Estimated by a model fitted to DFT

{"compound": "3C-SiC", "system": "complex of B at a C site and Bi at a Si site", "method": "ML-HSE06", "binding energy (positive if they attract) (B_C(-1) + Bi_Si(+1) → B_C–Bi_Si(0)) [eV]": 1.03}
{"compound": "bulk 2H-WSe2", "system": "Ca occupying one W site with Be substituting for W as its nearest neighbour", "method": "ML-estimated HSE06", "energy lowering upon pairing, Be_W(-2) + Ca_W(-1) → Be_W–Ca_W(-3) [eV]": 0.6}
{"compound": "2H-MoS2", "system": "Hf on Mo's site next to a vacancy of S", "method": "ML-HSE06", "energy gain upon Hf_Mo(0) + v_S(0) → Hf_Mo–v_S(0) [eV]": 0.39}
{"compound": "m-HfO2", "system": "nearest-neighbor pair of a Li_i interstitial and Br in place of one O atom", "method": "ML-HSE06", "remark": "shallow levels aren't counted", "position of the +4/+2 level above the VBM [eV]": 0.62}
{"compound": "InGaZnO4", "space_group": "P2/m", "system": "Si on O's site next to Ti on Ga's site, an ordered alloy", "method": "ML-estimated HSE06", "reaction energy gain for Si_O(+4) + Ti_Ga(+1) → Si_O–Ti_Ga(+5) [eV]": -1.24}
{"compound": "alpha-Ge", "system": "F_i defect adjacent to Te substituting for Ge", "method": "ML-estimated HSE06", "binding energy for all-neutral constituents [eV]": 1.54}
{"compound": "monoclinic ZrO2", "system": "Ta in place of one Zr atom beside Ta substituting for Zr", "method": "ML-estimated HSE06", "binding energy evaluated at mid-gap [eV]": -0.11}
{"compound": "alpha-Al2O3", "system": "Ca on Al's site next to Mn on Al's site", "method": "ML-estimated HSE06", "charge-neutral pair binding energy [eV]": 2.03}
{"compound": "hexagonal GaN", "system": "Ge_Ga substitutional defect adjacent to the Sr-on-Ga substitution", "method": "ML-estimated HSE06", "energy gain upon Ge_Ga(+1) + Sr_Ga(-1) → Ge_Ga–Sr_Ga(0) [eV]": 0.55}
{"compound": "zinc-blende InP", "system": "Al substituting for In adjacent to interstitial H", "method": "estimated HSE06", "association energy for Al_In(0) + H_i(+1) → Al_In–H_i(+1) [eV]": 0.15}
{"compound": "wurtzite AlN", "system": "C_N substitution next to an extra, interstitial carbon atom", "method": "surrogate HSE06", "binding energy (positive if they attract) (Fermi level at the valence band's top) [eV]": 1.4}
{"compound": "zinc-blende GaP", "system": "nearest-neighbor pair of silicon at a gallium site and an I_P substitution", "method": "ML-predicted HSE06", "complex binding energy, I_P(0) + Si_Ga(+1) → I_P–Si_Ga(+1) [eV]": 0.31}
{"compound": "CuAu-I ordered InGaAs2", "space_group": "P-4m2", "system": "silicon at an indium site paired with titanium substituting for indium, an ordered alloy", "method": "ML-HSE06", "binding energy (positive if they attract) (between neutral defects) [eV]": -0.31}
{"compound": "zinc-blende GaAs", "system": "Te atom occupying an As site next to an extra, interstitial Fe atom", "method": "ML-HSE06", "remark": "shallow levels aren't counted", "+2/+1 level relative to the VBM [eV]": 0.36}
{"compound": "silicon", "system": "Be at an interstitial site immediately neighbouring an extra H atom between lattice sites", "method": "surrogate HSE06", "binding energy in the neutral charge state [eV]": 1.55}
{"compound": "hexagonal La2O3", "space_group": "P-3m1", "system": "interstitial N next to interstitial vanadium (V, which isn't a vacancy)", "method": "ML-estimated DFT-HSE06", "remark": "shallow levels aren't counted", "transition level above valence band (+5/+4) [eV]": 1.23}
{"compound": "β-Ga2O3", "system": "complex of Mg at a Ga site and an extra, interstitial Fe atom", "method": "ML-predicted HSE06", "E_B (neutral) [eV]": 3.61}
{"compound": "In2O3", "space_group": "Ia-3", "system": "Pt_i in charge state 0, bixbyite", "method": "ML-HSE06", "migration barrier [eV]": 1.4}
{"compound": "α-quartz SiO2", "system": "interstitial K next to a Na atom at an interstitial site", "method": "estimated HSE06", "binding energy with pair and constituents neutral [eV]": 3.65}
{"compound": "diamond", "system": "nearest-neighbour pair of interstitial Mn and the Mn interstitial", "method": "ML-estimated HSE06", "stabilization energy of the pair in Mn_i(+1) + Mn_i(+2) → Mn_i–Mn_i(+3) [eV]": -0.25}
{"compound": "HfSiO4", "space_group": "I41/amd", "system": "Si monovacancy in the first coordination shell of a single Y atom replacing Hf", "method": "ML-HSE06", "binding energy (attraction positive) for Y_Hf(0) + v_Si(0) → Y_Hf–v_Si(0) [eV]": 1.02}
{"compound": "rutile TiO2", "system": "As in interstitial configuration in charge state -1", "method": "estimated r2SCAN", "kinetic barrier to long-range diffusion [eV]": 1.07}
{"compound": "zinc-blende ZnSe", "system": "Fe_Zn substitution paired with O at a Se site", "method": "ML-predicted HSE06", "remark": "shallow levels aren't counted", "position of the +1/0 level above the VBM [eV]": 0.25}
{"compound": "cubic BN", "system": "interstitial Cr next to interstitial H", "method": "ML-estimated HSE06", "binding energy (positive if they attract) (Cr_i(+2) + H_i(+1) → Cr_i–H_i(+3)) [eV]": -0.73}